Estimates, from a fitted model

Columns: ML-estimated Debye θ [kelvin]; ML-estimated compression modulus [gigapascals]; ML-estimated ΔH_f [eV atom⁻¹]; ML-estimated highest zone-center phonon frequency [cm⁻¹]; ML-estimated volume per atom [Å³ per atom]
VCuSeO is 287 107 -1.3 525 13.6
Ga5CoSe is 298 77 -0.31 276 17.6
Mn2CaSr2P2O2 is 316 65 -1.9 491 18.4
MoO13 [Fm-3c] is 240 12.3 -0.25 1478 15.3
Nd3Pd4Ge4 is 265 110 -0.9 218 19.8
Ir0.9Sb0.84S0.7Se0.3 is 316 151 -0.56 354 18.6
Hf3GeC2 is 445 201 -1.0 626 14.5
Ag4CaP2 is 222 73 -0.34 288 18.6
BMgVMoSr is 335 86 -0.14 554 18.7
IrMn3As is 332 128 -0.28 315 14.3
Rh15Ir2O15 is 356 238 -0.67 612 11.2
GaFe4Nd is 332 103 -0.18 296 15.4
CaBi1.9Sc0.1Se4 is 191 43.7 -0.9 196 28
Fe0.85Cr0.15 is 460 141 0.03 309 12.0
Mn0.19Mo0.81 is 424 241 0.02 282 14.9
Ba2AlPb [P63/mmc] is 156 26.8 -0.51 223 38
Sc5Ga3O12 is 626 186 -3.3 733 11.5
Pd2AlTa is 207 185 -0.59 255 15.2
TiPSe3 [C2/m] is 215 32.5 -0.78 491 23
Ga2Ni2HfC [I4/mmm] is 314 167 -0.52 579 12.9
CeSi3Pd2 is 346 125 -0.8 399 17.4
Tb2NbGd is 173 48.6 -0.05 149 28
La3Sb2 is 203 60 -1.2 154 32
V2SrAs2 is 283 69 -0.79 282 19.9